Machine-learning estimates, not calculations

Formula; Method; Remark; Work of separation W_sep [J/m²]
face-centered cubic Al(100)/half-Heusler ZrCoBi(110) junction; ML-r2SCAN+rVV10; this method failed a lab check: work of separation; 2.2
monoclinic Ni3Sn4(20-1)/rhombohedral NaScO2(10-11) junction; ML-r2SCAN+rVV10; this method failed a lab check: work of separation; 0.82
Al3Sc(111) in contact with rock salt-structured KCl(001); ML-r2SCAN+rVV10; this method failed a lab check: a work of adhesion's change between two substrates; 0.31
I4/mcm W2B(211) on I4/mcm Mo5Si3(110); ML-r2SCAN+rVV10; -; 4.88
β-Zr2N2S(0001)/orthorhombic AgCu2PS4(010) junction; ML-r2SCAN+rVV10; -; 1.03
Pnma TiSi(001) on R-3m BaGeF6(11-20); ML-r2SCAN+rVV10; this method failed a lab check: work of separation; 0.63
A15 Cr3Si(100)/half-Heusler DyNiSb(100) junction; ML-r2SCAN+rVV10; this method failed a lab check: work of separation; 3.29
Pnma BaCO3(001) on R-3m Sr3P2O8(0001); ML-r2SCAN+rVV10; -; 0.69